Estimates from a network trained on simulations for materials that may not exist:

With ML-r²SCAN+U, we obtain for Ba5Ta4Nb6Co5O40 [P-1] a separation of the two highest valence bands in the VBM spin channel of 0.031 eV.
Calculations on Fe₃O₁₂Si₄ [P1̄, #2] with ML-r²SCAN+U yield a separation of the two highest valence bands in the VBM spin channel of 0.052 eV.
Calculations on Na₂CrH₅ (sodium chromium hydride) [P4/mmm, #123] with ML-r2SCAN meta-GGA yield a separation of the two highest valence bands in the VBM spin channel of 0.113 eV.
With ML-r²SCAN+rVV10, we obtain for C₁₆H₁₄FeN₆Bi₄ [Cm, #8] a separation of the two highest valence bands in the VBM spin channel of 0.163 eV.
With ML-r2SCAN meta-GGA, we obtain for AlCoO₆Se [Cc, #9] a separation of the two highest valence bands in the VBM spin channel of 0.018 eV.
With ML-r²SCAN+rVV10, we obtain for Na3CeY2Se6 [C2/m] a separation of the two highest valence bands in the VBM spin channel of 1.732 eV.
Calculations on CoP3O9 [Pbcm] with ML-r²SCAN+U yield a separation of the two highest valence bands in the VBM spin channel of 0.002 eV.
Calculations on Mg7CuPt2O12 [C2] with ML-r2SCAN meta-GGA yield a separation of the two highest valence bands in the VBM spin channel of 0.325 eV.
Calculations on Sr₂HfVO₆ (strontium hafnium vanadium oxide) [I4/mmm, #139] with ML-r²SCAN+U yield a separation of the two highest valence bands in the VBM spin channel of 1.358 eV.
Calculations on Cu₃Fe₂O₁₈S₆ [P1̄, #2] with ML-r2SCAN meta-GGA yield a separation of the two highest valence bands in the VBM spin channel of 0.061 eV.
With ML-r²SCAN+rVV10, we obtain for AlCrFO₄ [Pca2₁, #29] a separation of the two highest valence bands in the VBM spin channel of 0.005 eV.
Calculations on RbCoInF₆ (rubidium cobalt indium fluoride) [C2/c, #15] with ML-r²SCAN+U yield a separation of the two highest valence bands in the VBM spin channel of 0.002 eV.